Within ML-r2SCAN+rVV10 with HSE06 band edges, monolayer α-In2Se3 (tetrahedral In down) on RuO2(110) (remark: this method failed a lab check) is found to have a φBn of 1.0 eV.

ML SnSe2 in contact with NiTe2 was studied in ML-r2SCAN+rVV10 with HSE06 band edges (remark: this method failed a lab check), where its φBn equals 0.2 eV.

ML WSSe (S side down) in contact with IrO2(110) was studied in ML-r2SCAN+rVV10 with HSE06 band edges (remark: this method failed a lab check), where its φBn equals 1.4 eV.

ML GaTe in contact with TiC(100) was studied in ML-r2SCAN+rVV10 with HSE06 band edges (remark: this method failed a lab check), where its φBn equals 0.9 eV.

Within ML-r2SCAN+rVV10 with HSE06 band edges, ML MoTe2 in contact with AuAl2(111) (remark: this method failed a lab check) is found to have a φBn of 0.5 eV.

ML WSSe (Se side down) in contact with Ta(110) was studied in ML-r2SCAN+rVV10 with HSE06 band edges (remark: this method failed a lab check), where its φBn equals 0.9 eV.

ML GaTe in contact with Re(10-10) was studied in ML-r2SCAN+rVV10 with HSE06 band edges (remark: this method failed a lab check), where its φBn equals 0.9 eV.

monolayer TiS3 on Al(111) was studied in ML-r2SCAN+rVV10 with HSE06 band edges (remark: this method failed a lab check), where its φBn equals 0.2 eV.

ML arsenene in contact with Co(0001) was studied in ML-r2SCAN+rVV10 with HSE06 band edges (remark: this method failed a lab check), where its φBn equals 0.7 eV.

Within ML-r2SCAN+rVV10 with HSE06 band edges, ML MoSi2N4 in contact with Pb(110) (remark: this method failed a lab check) is found to have a φBn of 0.1 eV.

ML ZrSe2 in contact with Nb(110) was studied in ML-r2SCAN+rVV10 with HSE06 band edges (remark: this method failed a lab check), where its φBn equals 0.3 eV.

Within ML-r2SCAN+rVV10 with HSE06 band edges, monolayer MoS2 on CoSi2(110) (remark: this method failed a lab check) is found to have a φBn of 0.6 eV.

monolayer PtSe2 on Sc(0001) was studied in ML-r2SCAN+rVV10 with HSE06 band edges (remark: this method failed a lab check), where its φBn equals 1.4 eV.

monolayer MoSSe (Se side down) on VS2 was studied in ML-r2SCAN+rVV10 with HSE06 band edges (remark: this method failed a lab check), where its φBn equals 1.7 eV.

ML GaS in contact with ZrC(100) was studied in ML-r2SCAN+rVV10 with HSE06 band edges (remark: this method failed a lab check), where its φBn equals 0.4 eV.

ML GaS in contact with RuAl(110) was studied in ML-r2SCAN+rVV10 with HSE06 band edges (remark: this method failed a lab check), where its φBn equals 0.9 eV.